Surrogate-model predictions:

When tetragonal Sc2NbVIr4Pt4 (space group No. 82) is calculated with ML-r2SCAN, the bulk modulus is 251 GPa.
We ran ML-r2SCAN+D3 on glassy Ga50Si21S29 (at.%) (remark: a learned potential made the glass) and found that its formation energy is -0.40 eV/atom.
When MnNi3Al2 (space group R-3) is calculated with ML-r2SCAN, the bulk modulus is 166 GPa.
We ran ML-r2SCAN+rVV10 with HSE06 band edges on P42/mmc PtS(101) on P63/mmc Al5C3N(0001) and found that its valence offset (film less substrate) is 0.23 eV.